Machine-learning estimates, not calculations

Compound, Method, Remark, Work of separation [J m-2]
hexagonal PtSn(101̄0) deposited on cubic CeO₂(111), estimated r2SCAN+rVV10, this method failed a lab check: work of separation, 0.88
tetragonal Pb₂ZrTiO₆(110) [perovskite (100)] deposited on cubic CuI(110), estimated r2SCAN+rVV10, -, 0.34
cubic FeNi₃(100) deposited on antifluorite Rh₂P(111), estimated r2SCAN+rVV10, -, 3.35
hexagonal Ti(101̄0) deposited on rhombohedral LiNbO₃(112̄0), estimated r2SCAN+rVV10, this method failed a lab check: work of separation, 3.81
body-centered cubic Mo(110) deposited on rhombohedral BiFeO₃(112̄0), estimated r2SCAN+rVV10, this method failed a lab check: work of separation, 3.17
hexagonal Ru(101̄1) deposited on hexagonal SrPd₅(0001), estimated r2SCAN+rVV10, -, 4.34
cubic Ir(111) deposited on trigonal Ti₆O(101̄0), estimated r2SCAN+rVV10, -, 5.71
cubic Nb₃Sn(100) deposited on hexagonal Pt₂Si₃(101̄0), estimated r2SCAN+rVV10, -, 3.54
hexagonal NbSe₂(0001) deposited on tetragonal BaS₃(100), estimated r2SCAN+rVV10, this method failed a lab check: work of separation, 0.32
Pm-3m LaCd(100) on C2/m CoGe(100), estimated r2SCAN+rVV10, -, 3.08
hexagonal NbN(101̄2) deposited on tetragonal SrGa₄(101), estimated r2SCAN+rVV10, -, 3.13
cubic LaSn₃(110) deposited on scheelite-type CaWO₄(112), estimated r2SCAN+rVV10, this method failed a lab check: work of separation, 0.86
hexagonal NbN(101̄0) deposited on layered hexagonal MgMoN₂(0001), estimated r2SCAN+rVV10, this method failed a lab check: work of separation, 2.28
hexagonal Hf₅Ge₃(0001) deposited on fluorite-type PtIn₂(111), estimated r2SCAN+rVV10, -, 3.15
cubic PrB₆(111) deposited on NaCl-type ThP(100), estimated r2SCAN+rVV10, -, 1.4
L12 PaIr₃(100) deposited on cubic ScAl₃(100), estimated r2SCAN+rVV10, -, 6.41